Values estimated by a neural network for materials that may not exist

amorphous SiO₂–HfO₂ dielectric stack incorporating a layer of Y–V–O with cation fractions of 75% Y and 25% V by ML-DFT (r2SCAN) (remark: a learned potential made the glass; this method failed a lab check; the HfO2 is largely crystalline) → Vth shift -0.314 V
amorphous SiO₂–HfO₂ dielectric stack incorporating a layer of Ge–Ag–O with cation fractions of 75% Ge and 25% Ag by ML-DFT (r2SCAN) (remark: a learned potential made the glass; this method failed a lab check; the HfO2 is largely crystalline) → Vth shift -0.489 V